Estimates, from a fitted model

For each compound: ML-estimated coefficient of thermal expansion [ppm/K]; ML-estimated average atomic volume [Å³/atom]; ML-estimated Young modulus [GPa]; ML-estimated formation enthalpy [eV atom⁻¹]; ML-estimated polycrystalline bulk modulus [GPa]
C₆GaN₁₀Pr = 11.7 15.4 44 -0.10 40
KTmW₂S₈ = 16.4 25 31 -1.03 28
BeTiH₆ = 15.9 6.8 90 -0.05 53
ErNaTe₂O₈ = 11.2 12.6 120 -1.92 110
CrLuY₃O₁₀ = 8.3 12.7 160 -3.27 150
Y₂ErSi₄W₂Au₃ = 9.7 18.1 180 -0.62 140
CaCu₃Si₃.₈₉Fe₀.₁₁O₁₂ = 6.6 10.8 180 -2.48 140
Cu₀.₈₁Ag₀.₁₉ = 16.3 12.8 120 0.03 130
Ti₀.₉₅H₀.₀₅ZrF₆.₅ = 1.7 16.6 80 -3.71 52
Pd(CoF4)F (P4/n) = 17.3 12.9 61 -1.79 37
BiEuLiSeF₄ = 19.4 16.6 66 -2.78 54
La2HfMnN2O11 = 12.2 12.8 100 -2.28 100
BaLi₀.₈Tl₀.₂O₀.₁F₂.₈ = 26.5 14.3 80 -3.58 62
Al₀.₉₇Sc₀.₀₃N = 4.1 10.5 300 -1.65 200
LiSn2O4 = 11.2 12.0 130 -2.00 120
Pr2Ge2S7 = 10.9 24 60 -1.37 48